Estimated by a model fitted to DFT

ML-r2SCAN+rVV10 predicts that Pb(111) on GaN(10−10) (wurtzite structure) (remark: this method failed its lab check) has a work of separation of 0.95 J m-2. ML-r2SCAN+rVV10 gives VTc(100) [Pm-3m] grown on LaMg2(111) [Fd-3m] a work of separation of 3.26 J m-2. ML-r2SCAN+rVV10 predicts that a Sr(111) coating on MnP-type PtSi(011) (remark: this method has passed no lab check, and failed one on pairs that react) has a work of separation of 2.4 J m-2. ML-r2SCAN+rVV10 gives NiAs(10-10) [P6_3/mmc] grown on Dy(0001) [P6_3/mmc] a work of separation of 3.23 J m-2. ML-r2SCAN+rVV10 predicts that MnPt(110) [P4/mmm] grown on Cu(110) [Fm-3m] has a work of separation of 3.15 J m-2. ML-r2SCAN+rVV10 gives an Y(0001) coating on BN(110) (zinc blende type) (remark: this method failed its lab check) a work of separation of 2.1 J m-2. ML-r2SCAN+rVV10 gives Sb(0001) [R-3m] grown on Ru7B3(0001) [P6_3mc] a work of separation of 2.78 J m-2. ML-r2SCAN+rVV10 gives Sr3GeO(100) [Pnma] grown on AlInAs2(100) [P-4m2] [zincblende (110)] a work of separation of 1.3 J m-2. ML-r2SCAN+rVV10 gives Nb4N5(100) [I4/m] grown on PbBrF(001) [P4/nmm] (remark: this method failed a lab check: work of separation) a work of separation of 0.71 J m-2. ML-r2SCAN+rVV10 gives InBO3(10-11) [R-3c] grown on MgPdF6(01-12) [R-3] a work of separation of 0.81 J m-2. ML-r2SCAN+rVV10 predicts that TaNi3(010) [Pmmn] grown on Re(0001) [P6_3/mmc] has a work of separation of 5.02 J m-2. ML-r2SCAN+rVV10 gives PdSb2(111) [Pa-3] grown on Ti2AlC(0001) [P6_3/mmc] a work of separation of 3.42 J m-2. ML-r2SCAN+rVV10 predicts that a CoAl(110) coating on wurtzite-type AlN(10−10) (remark: this method failed its lab check) has a work of separation of 2.32 J m-2. ML-r2SCAN+rVV10 predicts that LuIr2(110) [Fd-3m] grown on Nb5Si3(110) [I4/mcm] has a work of separation of 5.33 J m-2. ML-r2SCAN+rVV10 gives P63/mmc Sr(10-10) on R-3m HgIn(10-14) a work of separation of 1.75 J m-2. ML-r2SCAN+rVV10 predicts that MgCu2(100) [Fd-3m] grown on Ir(100) [Fm-3m] has a work of separation of 4.49 J m-2.